Estimates for ideal, clean interfaces

| formula | method | remark | work of separation [J/m²] |
|---|---|---|---|
| TaNi<sub>3</sub>(010) (Pmmn) on top of Mg(0001) (P6<sub>3</sub>/mmc) | ML-predicted r2SCAN+rVV10 | - | 3.26 |
| KLaS<sub>2</sub>(0001) (R-3m) on top of CdSe(111)A (F-43m) | ML-predicted r2SCAN+rVV10 | - | 0.47 |
| Ir<sub>2</sub>P(100) (Fm-3m) on top of YSi<sub>2</sub>(101) (I4<sub>1</sub>/amd) | ML-predicted r2SCAN+rVV10 | - | 5.21 |
| TlCl(100) (Pm-3m) on top of Ca<sub>4</sub>Bi<sub>2</sub>O(001) (I4/mmm) | ML-predicted r2SCAN+rVV10 | - | 0.43 |
| Fm-3m ZrO2(111) on F-43m BeSe(111)A | ML-predicted r2SCAN+rVV10 | - | 1.81 |
| Pm-3m TmAu(110) on P63/mmc Co(0001) | ML-predicted r2SCAN+rVV10 | - | 3.27 |
| I4/mmm In(110) on Fddd RuGa2(001) | ML-predicted r2SCAN+rVV10 | this method failed a lab check: work of separation | 1.99 |
| Cd(0001) (P6<sub>3</sub>/mmc) on top of ZnGeO<sub>3</sub>(0001) (R-3) | ML-predicted r2SCAN+rVV10 | this method failed a lab check: work of separation | 0.78 |
| Dy(0001) (P6<sub>3</sub>/mmc) on top of Co<sub>2</sub>Si(001) (Pnma) | ML-predicted r2SCAN+rVV10 | - | 3.74 |
| F-43m AlAs(110) on P4/nmm LaCuOSe(100) | ML-predicted r2SCAN+rVV10 | - | 0.76 |
| ZrB<sub>12</sub>(100) (Fm-3m) on top of Ra(110) (Im-3m) | ML-predicted r2SCAN+rVV10 | - | 2.28 |
| IrGe<sub>4</sub>(10-11) (P3<sub>1</sub>21) on top of MoP(10-10) (P-6m2) | ML-predicted r2SCAN+rVV10 | - | 1.99 |